Machine-learning estimates, not calculations

Fm-3m Pt(100) on C2/m Al2O3(100) was studied in estimated r²SCAN+rVV10 (remark: this method failed a lab check: work of separation), where its work per unit area to separate the interface into two free surfaces equals 0.82 J/m^2.